Estimated by a model fitted to DFT

monoclinic HfO2 in P21/c, nearest-neighbor pair of an extra, interstitial oxygen atom and yttrium substituting for hafnium by ML-predicted HSE06 -> neutral-state association energy 1.08 eV